These calculated values have been blurred a little, so none is exact.

Here the electron barrier from the lower sheet into the upper for MoSTe on MoSe2 is given by approximate r2SCAN+rVV10 with HSE06 band edges as about 0.56 eV.
The approximate r2SCAN number for the segregation energy per defect of the Ir Σ19(331) GB with interstitial O at site 1 is about -1.90 eV.
Approximate r2SCAN predicts the upper bound on the migration barrier (in all three dimensions) for B migration by the interstitial mechanism in HfSiO4 (I41/amd, zircon-type, charge -1) to be about 1.24 eV.
Within approximate r2SCAN, the partition energy (inside AlAs less inside GaAs) for Cu_i at the AlAs/GaAs(001) heterointerface (1.56×10¹⁴ per cm²) comes to about -0.13 eV.
The approximate r2SCAN migration barrier (within the (1 0 0) plane) for interstitial Li (Li_{i}) diffusion in monoclinic ZrO2 (1+ charge state) is about 1.1 eV.
With exchange and correlation described by approximate r2SCAN, the top of the highest hop in which the guest moves for vacancy-mediated Se diffusion on the As sublattice in AlAs (2- charge state) is about 3.00 eV.
This section concerns a F self-interstitial complexed with Y on the Ca site in cubic CaF2 (Fm-3m), whose binding energy (positive if they attract) (between neutral defects) in approximate HSE06 is about 7.37 eV.
Our approximate HSE06 estimate of the binding energy (positive if they attract) (between neutral defects) for Ge on the Ga site complexed with As on the N site in GaN is about 0.05 eV.
The approximate r2SCAN with HSE06 band edges data give the hole barrier for LuSi in contact with c-BN (001) (remark: this method failed its lab check) as 2.43 eV.
